Approximate values: calculated results with some random noise added.

With the approximate r2SCAN meta-GGA functional, the segregation energy E_seg from the Si0.5Ge0.5 interior for Si0.5Ge0.5 on Ge(001) with a substitutional In impurity (Ge or Si site) at the interface (0.78×10¹⁴ atoms/cm²) (remark: the alloy is an ordered stand-in) works out to about -0.2 eV.
The approximate r2SCAN meta-GGA data give the solute segregation energy ΔE_seg referenced to a bulk-like site in Si for Ga in place of Ge or Si at the interface of Si on Si0.75Ge0.25(001) (0.83×10¹⁴ per cm²) (remark: the alloy is an ordered stand-in) as -0.08 eV.
The approximate HSE06 hybrid DFT data give the segregation energy E_seg from the In0.5Ga0.5As interior for substitutional Cd on the Al, Ga or In site at the In0.5Al0.5As/In0.5Ga0.5As(001) heterointerface (1.44×10¹⁴ atoms/cm²) as about 0.02 eV.
For the segregation energy E_seg from the Si0.5Ge0.5 interior for an interstitial H atom at the Si0.5Ge0.5-on-Ge(001) interface (1.55×10¹⁴ atoms/cm²) (remark: the alloy is an ordered stand-in), the approximate HSE06 hybrid DFT value is about -0.05 eV.
For the segregation energy E_seg from the In0.5Ga0.5P interior of In0.5Ga0.5P on GaAs(001) with H incorporated interstitially at the interface (1.56×10¹⁴ atoms/cm²), approximate HSE06 hybrid DFT yields 0.07 eV.
With the approximate r2SCAN meta-GGA functional, the segregation energy E_seg from the In0.5Ga0.5As interior for In0.5Ga0.5As on InP(001) with F incorporated interstitially at the interface (1.43×10¹⁴ atoms/cm²) works out to about -0.23 eV.
In this work, the segregation energy E_seg from the Si0.5Ge0.5 interior for Si0.5Ge0.5 on Ge(001) with a substitutional Zn impurity (Ge or Si site) at the interface (0.78×10¹⁴ atoms/cm²) (remark: the alloy is an ordered stand-in) at the approximate r2SCAN meta-GGA level is -0.33 eV.
Approximate r2SCAN meta-GGA puts the segregation energy E_seg from the In0.5Ga0.5As interior for substitutional Sb on the As or P site at the In0.5Ga0.5As/InP(001) heterointerface (0.72×10¹⁴ atoms/cm²) at 0.0 eV.
Next is the Ge/Si(110) heterojunction with Li incorporated interstitially at the interface (0.8×10¹⁴ atoms/cm²), where approximate r2SCAN meta-GGA puts the solute segregation energy ΔE_seg referenced to a bulk-like site in Ge at -0.01 eV.
Evaluating the segregation energy E_seg from the GaN interior for Si in place of Al or Ga at the interface of AlN on GaN(0001) (0.71×10¹⁴ per cm²) with approximate r2SCAN meta-GGA gives about 0.26 eV.
The approximate HSE06 hybrid DFT functional places the solute segregation energy ΔE_seg referenced to a bulk-like site in Ge for S replacing Ge or Si at the interface between Ge and the Si(001) substrate (1.69×10¹⁴ atoms/cm²) at about -0.01 eV.
